Surrogate-model predictions for known or invented materials:

[ML-HSE06] rhombohedral ordered ReTe0.5S1.5 [R-3]: optical dielectric constant = 11.5
[ML-r2SCAN+rVV10] C6H5IF2O [P21/c]: me* = 4.4 m_0
[ML-r2SCAN+D3] silicon-antimony-selenium glass (10 at.% Si, 16 at.% Sb and 74 at.% Se) (remark: a learned potential made the glass): energy of formation = -0.15 eV atom⁻¹
[ML-r2SCAN] amorphous SiO2/HfO2 with an oxide layer of 50% Sc and 50% Sm (remark: a learned potential made the glass; this method failed a lab check; the HfO2 is largely crystalline): ΔVT = -0.325 V
[ML-r2SCAN] Mg on a GaSb(110) substrate: interface energy E_int = 0.02 J m-2
[ML-HSE06 with spin–orbit coupling] interface of InAs with In0.5625Al0.375Ga0.0625As, coherently strained to (110)-oriented InP (remark: this method failed a lab check): valence-band offset (InAs minus In0.5625Al0.375Ga0.0625As) = 0.37 eV
[ML-r2SCAN] hexagonal Ba2Sr3In6 [P-6m2]: E_f = -0.53 eV atom⁻¹
[ML-r2SCAN+rVV10] rhombohedral ordered Mg0.5Cd0.5Te [R3m], neutral cadmium-site vacancy (V(Cd)), cadmium chemical potential at its upper limit: defect formation energy = 3.21 eV
[ML-r2SCAN] orthorhombic tin ditelluride [Pbca]: K0 = 19.1 GPa
[ML-r2SCAN+rVV10 with HSE06 band edges] rhombohedral TlBiTe2(10-14)/tetragonal InGaP2(112) [zincblende (110)] junction: valence-band offset (TlBiTe2 minus InGaP2) = 0.28 eV
[ML-r2SCAN] cubic indium [Fd-3m], B at infinite dilution: solution energy referenced to the solute's elemental chemical potential = 2.68 eV
[ML-r2SCAN+rVV10] ML arsenene supported on Cu(111): energy per unit area to separate the interface into unrelaxed slabs = 1.22 J m-2
[ML-r2SCAN+rVV10] orthorhombic InGa2Cl7 [Pna2_1]: me* = 2.32 m_0
[ML-r2SCAN+U] orthorhombic CoMn2SnO6 [Imma]: me* = 1.35 m_0
[ML-r2SCAN] monoclinic ScZn2Ir4Rh [P2/m]: ħω_p = 4.96 eV
[ML-r2SCAN+rVV10] tetragonal Y3In7SnS16 [P4_2]: shear modulus = 22.6 GPa
[an ML model of a dielectric-dependent hybrid with spin–orbit coupling] β-Al0.5In0.25Ga1.25O3/β-Al1.5Ga0.5O3 on β-Ga2O3(001) (remark: this method failed a lab check): valence-band offset (β-Al0.5In0.25Ga1.25O3 minus β-Al1.5Ga0.5O3) = 0.34 eV
[ML-r2SCAN] orthorhombic Hf3V10Pd2Au2 [Pmm2]: E_f = -0.20 eV atom⁻¹
[ML-r2SCAN] tetragonal Sr2InCuS2F2 [P-4m2]: E_f = -2.30 eV atom⁻¹
[ML-HSE06] (101)-oriented orthorhombic Ba4CaB2SBr2O10 surface [C222_1], from the bulk band edges: E_vac − E_VBM = 6.01 eV
[ML-r2SCAN+rVV10 with HSE06 band edges] film of TaN(10-10) (P-6m2) on orthorhombic ZnSiN2(100) (remark: this method failed a lab check): Schottky barrier Φn = 2.61 eV
[ML-r2SCAN] SiO2/HfO2 (amorphous, oxide dipole layer with Pb/Zr = 50/50) (remark: a learned potential made the glass; this method failed a lab check; the HfO2 is largely crystalline): ΔVT = -0.528 V
[ML-r2SCAN with HSE06 band edges] SnGeTe2 [R-3m], P on Ge's site, in the growth that favours it most (remark: further charges may be stable): E_form (EF at midgap) = 0.75 eV
[ML-r2SCAN] orthorhombic BaRhAgTa2 [Pmm2]: E_f = -0.08 eV atom⁻¹
[ML-r2SCAN] amorphous As31Sb20Se49 (remark: a learned potential made the glass): static relative permittivity = 18.0
[ML-r2SCAN] LiHf2N3 [Fddd]: E_f = -1.76 eV atom⁻¹
[an ML model of the study of a defect (r2SCAN+rVV10, against HSE06's band edges)] FeSi15H14 [P3], Mn on Fe's site (remark: further charges may be stable): E_f(defect) at EF = (EV + EC)/2 for the most favorable chemical potentials = -0.23 eV
[ML-r2SCAN+rVV10] monoclinic Sr2YAgSe4 [P2/m]: hole effective mass mh* = 0.66 m_0
[ML-HSE06] tetragonal KNaLaTaO5 [P4/nmm]: optical dielectric constant = 3.15
[ML-r2SCAN+rVV10] Pd(111) on WB(112) (α-MoB structure) (remark: this method failed a lab check): work of interfacial separation per unit area = 4.21 J m-2
[ML-r2SCAN+rVV10] (110)-oriented orthorhombic RaNdAgTe3 surface [Cmcm]: surface formation energy = 0.58 J m-2
[ML-r2SCAN] monoclinic lithium arsenate [P2/c], neutral oxygen-site vacancy (V(O)), oxygen chemical potential at its upper limit: defect formation energy = 3.62 eV